ML-DFT-HSE06 predicts that CsAuS2 (P4/mbm) has an estimated bandgap of 2.14 eV.